Estimated by a model fitted to DFT

Q: What does ML-estimated HSE06 give for Nᵢ–Nᵢ in baddeleyite-type HfO₂?
A: The binding energy (positive if they attract) (N_i(0) + N_i(0) → N_i–N_i(0)) is 1.87 eV.

Q: What does ML-HSE06 give for Sc_Si–Hᵢ in 4H-SiC?
A: The binding energy (positive if they attract) (Sc_Si(-1) + H_i(-1) → Sc_Si–H_i(-2)) is -0.02 eV.